Estimates from a network trained on simulations for materials that may not exist (not simulated directly)

We ran ML-r2SCAN+U and HSE06 on Tl2NiGeO5 (space group P-1) and found that its high-frequency dielectric constant is 5.1.
We ran ML-r2SCAN+U and HSE06 on ZnAlMoO4 (space group Cmcm) and found that its high-frequency dielectric constant is 4.0.
When rubidium ditungstate (space group P-1) is calculated with ML-r2SCAN, the high-frequency dielectric constant is 3.0.
We ran ML-HSE06 on NH4Co(HGeO2)Cl2 (space group C2/c) and found that its high-frequency dielectric constant is 3.2.
We ran ML-HSE06 on RbCrSe2O8 (space group P-1) and found that its high-frequency dielectric constant is 2.9.
We ran ML-r2SCAN on KLiSe2O7 (space group P-1) and found that its r2SCAN high-frequency relative permittivity is 2.5.
We ran ML-r2SCAN on sodium tetrathioantimonate (space group Pmn21) and found that its r2SCAN high-frequency relative permittivity is 3.6.
When Mg7Si8O22(O2) (space group C2/m) is calculated with ML-r2SCAN, the r2SCAN high-frequency relative permittivity is 2.4.
We ran ML-HSE06 on GdBi7Ti6O24 (gadolinium bismuth titanium oxide) (space group P1) and found that its high-frequency dielectric constant is 5.6.
When KBi23O34 (potassium bismuth oxide) (space group Amm2) is calculated with ML-HSE06, the high-frequency dielectric constant is 5.3.
When Au2ScCrS4 (space group C2/c) is calculated with ML-r2SCAN, the r2SCAN high-frequency relative permittivity is 9.
We ran ML-r2SCAN on Rb2CaMg(PO4)2 (space group P-3) and found that its high-frequency dielectric constant is 2.7.